Machine-learning estimates, not calculations

Within ML-predicted r²SCAN+rVV10, orthorhombic PtGe₂(101) deposited on cubic YH₂(111) is found to have a work of separation of 2.1 J/m².
orthorhombic TaB(010) deposited on tetragonal KAlF₄(001) was studied in ML-predicted r²SCAN+rVV10 (remark: this method failed a lab check: work of separation), where its work of separation equals 0.3 J/m².
tetragonal BaTiO₃(110) deposited on cubic TbNiSb(110) was studied in ML-predicted r²SCAN+rVV10, where its work of separation equals 1.5 J/m².
tetragonal RuO₂(100) deposited on orthorhombic CsS(101) was studied in ML-predicted r²SCAN+rVV10 (remark: this method failed a lab check: work of separation), where its work of separation equals 0.5 J/m².
orthorhombic PtGe(011) deposited on cubic Na(100) was studied in ML-predicted r²SCAN+rVV10, where its work of separation equals 1.6 J/m².
Co(0001) on NiGe(011) (MnP structure) was studied in ML-predicted r²SCAN+rVV10 (remark: this method has passed no lab check, and failed one on pairs that react), where its work of separation equals 3 J/m².
Within ML-predicted r²SCAN+rVV10, cubic TmMg(110) deposited on tetragonal Ca₄P₂O(001) (remark: this method failed a lab check: work of separation) is found to have a work of separation of 1.1 J/m².
hexagonal Zr₅Ge₃(10-10) deposited on W(110) [Im-3m] was studied in ML-predicted r²SCAN+rVV10, where its work of separation equals 4.9 J/m².
Within ML-predicted r²SCAN+rVV10, tetragonal V₈N(110) deposited on cubic LiI(100) (remark: this method failed a lab check: work of separation) is found to have a work of separation of 0.9 J/m².
orthorhombic TiSi(001) deposited on rhombohedral RbLuO₂(10-14) was studied in ML-predicted r²SCAN+rVV10 (remark: this method failed a lab check: work of separation), where its work of separation equals 1.3 J/m².
trigonal Co₂AlSi₂(0001) deposited on cubic Pt(100) was studied in ML-predicted r²SCAN+rVV10, where its work of separation equals 4.6 J/m².
Within ML-predicted r²SCAN+rVV10, R-3m RbLaO2(10-14) on Fm-3m YN(100) is found to have a work of separation of 0.7 J/m².
F-43m BeTe(111)B on Fm-3m Na2O(111) was studied in ML-predicted r²SCAN+rVV10, where its work of separation equals 1.2 J/m².
Fm-3m PbF2(111) on R3c BaB2O4(11-20) was studied in ML-predicted r²SCAN+rVV10, where its work of separation equals 0.8 J/m².
Within ML-predicted r²SCAN+rVV10, hexagonal ThNi₂(0001) deposited on orthorhombic BaGeO₃(001) (remark: this method failed a lab check: work of separation) is found to have a work of separation of 0.9 J/m².
tetragonal V₅Si₃(110) deposited on hexagonal Nd(0001) was studied in ML-predicted r²SCAN+rVV10, where its work of separation equals 3.1 J/m².
orthorhombic Pd₃Te₂(010) deposited on orthorhombic Mo₂C(101) was studied in ML-predicted r²SCAN+rVV10, where its work of separation equals 3.2 J/m².
Within ML-predicted r²SCAN+rVV10, tetragonal Mo₂N(001) deposited on rhombohedral TeO₃(11-20) (remark: this method failed a lab check: work of separation) is found to have a work of separation of 4.7 J/m².
Within ML-predicted r²SCAN+rVV10, trigonal CaZn₂As₂(10-11) deposited on tetragonal LaOF(001) is found to have a work of separation of 1 J/m².
Within ML-predicted r²SCAN+rVV10, cubic NiSi₂(110) deposited on cubic RuAl(110) is found to have a work of separation of 3.9 J/m².
hexagonal Zn(0001) deposited on rhombohedral HgIn(11-20) was studied in ML-predicted r²SCAN+rVV10, where its work of separation equals 1 J/m².
tetragonal PtS(110) deposited on orthorhombic RuSb₂(010) was studied in ML-predicted r²SCAN+rVV10, where its work of separation equals 1.3 J/m².
Within ML-predicted r²SCAN+rVV10, Fm-3m HfC(100) on P213 RhSi(110) is found to have a work of separation of 2.7 J/m².
monoclinic As₂Se₃(010) deposited on hexagonal Na₃P(0001) was studied in ML-predicted r²SCAN+rVV10, where its work of separation equals 0.5 J/m².
cubic ThTe(110) deposited on trigonal SiTe₂(01-11) was studied in ML-predicted r²SCAN+rVV10, where its work of separation equals 1.7 J/m².
Within ML-predicted r²SCAN+rVV10, P4/mmm BaNb4O6(001) on Pnma ZrPtGe(001) is found to have a work of separation of 1.5 J/m².
hexagonal MoTe₂(0001) deposited on orthorhombic Bi₂S₃(100) was studied in ML-predicted r²SCAN+rVV10, where its work of separation equals 0.2 J/m².
Within ML-predicted r²SCAN+rVV10, cubic Al(100) deposited on tetragonal BaMoO₄(001) (remark: this method failed a lab check: work of separation) is found to have a work of separation of 0.7 J/m².
tetragonal Ta₃B₂(100) deposited on tetragonal WSi₂(001) was studied in ML-predicted r²SCAN+rVV10, where its work of separation equals 4.8 J/m².
Cmcm Zr3AlN(001) on P-3m1 MgI2(01-11) was studied in ML-predicted r²SCAN+rVV10 (remark: this method failed a lab check: work of separation), where its work of separation equals 0.9 J/m².
cubic SrF₂(111) deposited on orthorhombic HfGeTe₄(010) was studied in ML-predicted r²SCAN+rVV10, where its work of separation equals 0.2 J/m².
Within ML-predicted r²SCAN+rVV10, hexagonal Ti(10-11) deposited on TiSi₂(021) [Cmcm] is found to have a work of separation of 4.1 J/m².